Output of a DFT surrogate for known or invented materials:

Within ML-GGA-PBEsol, the (001) surface of Ta2WN2 [P4/nmm] is found to have a surface energy of 1.63 J/m².

cubic YMnBiSe4 [Fd-3m, cubic] (300 K) was studied in ML-r2SCAN+rVV10, where its κL (isotopically pure) equals 1.59 W/m-K.

Within ML-r2SCAN+U, Sr2CrF6 [Cmce] is found to have a mh of 22.0 mₑ.

Within ML-r2SCAN+D4, a (101)-oriented monoclinic Hf6SiAg2Te18P6 surface [P21/c, monoclinic] is found to have an ionization potential (IP) of 4.82 eV.

Within ML-DFT-LDA, the (21-1) surface of Zr8Zn3Ru4Rh [P2/m] is found to have a work function φ of 4.34 eV.

Within ML-r²SCAN, triclinic HfZn3PtO7 [P-1, triclinic] is found to have a CBM effective mass of 1.06 mₑ.

Within ML-r²SCAN, amorphous La20.4Al10.8Si7.3O61.5 (remark: a learned potential made the glass) is found to have a formation energy per atom (ΔEf) of -3.43 eV per atom.

Within ML-r2SCAN+rVV10, monoclinic LiVWO6 [Cm, monoclinic] (300 K) is found to have a κL (isotopically pure) of 2.51 W/m-K.

orthorhombic ThCoSi2 [Cmcm, orthorhombic] was studied in ML-r²SCAN, where its elastic shear modulus equals 79 GPa.

orthorhombic AcY3Ta4O16 [Pbca, orthorhombic] was studied in ML-HSEsol, where its predicted band gap equals 5.25 eV.

amorphous Si61B32Ba7 oxynitride with 55% N was studied in ML-r2SCAN+rVV10 (remark: a learned potential made the glass), where its Young modulus equals 112 GPa.

Within ML-r2SCAN+rVV10 with HSE06 band edges, Sn(100) on top of cubic C(100) (remark: this method failed a lab check) is found to have a Schottky barrier to the conduction band of 4.43 eV.